Compound & Space group & Method & Figure of merit ρ$_{0λ}$ [×10⁻¹⁶ Ω m²] \\
\hline
Sc-Pd-Al compound Sc$_2$Pd$_5$Al & Pbam, No. 55 & ML-r2SCAN meta-GGA & 19.5 \\
Mn4Al7V12Mo7P7C2 & P63mc & ML-r2SCAN meta-GGA & 34.4 \\
La$_2$Nb$_2$Ge$_2$N & I4/mmm, No. 139 & ML-r2SCAN meta-GGA & 20.6 \\
Ir$_3$Zn$_2$Si (iridium zinc silicide) & Cmmm, No. 65 & ML-r2SCAN meta-GGA & 15.8 \\
Zn-Ag-In compound Zn$_2$Ag$_3$In$_2$ & C2/m, No. 12 & ML-r2SCAN meta-GGA & 10.9 \\
Ti-Rh-Pd-Al compound Ti$_3$RhPd$_2$Al$_3$ & P$\bar{6}$2m, No. 189 & ML-r2SCAN meta-GGA & 25.0 \\
Ru-Mn compound RuMn$_2$ & Cmcm, No. 63 & ML-r2SCAN meta-GGA & 15.9 \\
Au-Sc compound Au$_5$Sc & P$\bar{6}$2m, No. 189 & ML-r2SCAN meta-GGA & 12.0 \\
La-Co compound LaCo$_3$ & P4mm, No. 99 & ML-r2SCAN meta-GGA & 26.6 \\
Mg$_{10}$Al$_7$Zn$_{14}$In$_5$Rh$_{28}$ & Pmm2, No. 25 & ML-r2SCAN meta-GGA & 18.2 \\
Th2AuV2 & P4/mbm & ML-r2SCAN meta-GGA & 21.7 \\
Mg-Ag-Ga compound Mg$_4$Ag$_3$Ga & R$\bar{3}$m, No. 166 & ML-r2SCAN meta-GGA & 11.1 \\
Pr-Pt-Al compound PrPtAl & Pnma, No. 62 & ML-r2SCAN meta-GGA & 22.2 \\
LiV$_3$I$_8$ (lithium vanadium iodide) & P4/mmm, No. 123 & ML-r²SCAN+U+rVV10 & 170 \\
Hf3Zr5N8 & R-3m & ML-r2SCAN meta-GGA & 8.1 \\
Ta-Au-Sn compound Ta$_2$Au$_9$Sn & P4/mmm, No. 123 & ML-r2SCAN meta-GGA & 16.9 \\